Estimates for ideal, clean interfaces

At the estimated r2SCAN+rVV10 level, TiN (001)/corundum-structured Ga₂O₃ (112̄0) (remark: this method failed a lab check: a work of adhesion's change between two substrates) shows a work of separation of 1.61 J/m². According to estimated r2SCAN+rVV10, Pnma ZrGe (110) on R3̄m Y₂C (101̄4) has a work of separation of 1.97 J/m². According to estimated r2SCAN+rVV10, Pm3̄m MgAg (110) on P1̄ Mg₂V₂O₇ (010) (remark: this method failed a lab check: work of separation) has a work of separation of 1.04 J/m². According to estimated r2SCAN+rVV10, I4/mcm Mo2B(211) on Pm-3m CsPbCl3(100) (remark: this method failed a lab check: work of separation) has a work of separation of 1.25 J/m². According to estimated r2SCAN+rVV10, P4₁32 Nb₃Al₂C (100) on Pca2₁ HfO₂ (100) (remark: this method failed a lab check: work of separation) has a work of separation of 2.14 J/m². According to estimated r2SCAN+rVV10, Pmmn Cu₃Sn (001) on P3̄m1 PdTe₂ (0001) has a work of separation of 0.9 J/m². At the estimated r2SCAN+rVV10 level, Mg (0001)/NiGe (111) (remark: this method has passed no lab check, and failed one on pairs that react) shows a work of separation of 1.77 J/m². According to estimated r2SCAN+rVV10, Fm3̄m TaN (100) on Fm3̄m Pd (110) has a work of separation of 3.18 J/m².